A fitted model's guesses for possibly hypothetical materials (not simulated directly):

With ML-r2SCAN and r2SCAN+rVV10, we obtain for Fr2PtCl6 (space group Fm-3m) an ε(0) of 4.75.

With ML-r2SCAN and r2SCAN+rVV10, we obtain for RbLi2AgSe4 (space group Ama2) an ε(0) of 9.5.

Calculations on SnGe3Te4 (space group Pm) with ML-r2SCAN and r2SCAN+rVV10 yield an ε(0) of 44.4.

Calculations on CuFe2InSe4 (space group I-42m) with ML-r2SCAN+U and PBEsol+U yield an ε(0) of 12.2.

With ML-r2SCAN, we obtain for BaO (barium oxide) (space group Fm-3m) an ε(0) of 58.2.

With ML-HSE06, we obtain for BeMoO4 (beryllium molybdate) (space group Pm-3n) an ε(0) of 4.13.

Calculations on Rb2SnSi3O9 (space group P-1) with ML-r2SCAN yield an ε(0) of 6.8.

With ML-r2SCAN, we obtain for Tl6Ge2O7 (space group C2/m) an ε(0) of 21.2.

With ML-PBEsol+U, we obtain for Ba3Sr4Tl4W2O19 (space group P2/c) an ε(0) of 39.4.

With ML-r2SCAN+U and HSE06, we obtain for SnAlTeO6 (space group Pc) an ε(0) of 15.5.

Calculations on Sr2VO(PO4)2 (space group Cc) with ML-r2SCAN+U and HSE06 yield an ε(0) of 12.3.

With ML-r2SCAN+U and HSE06, we obtain for BeGe(LaO3)2 (space group R-3) an ε(0) of 28.4.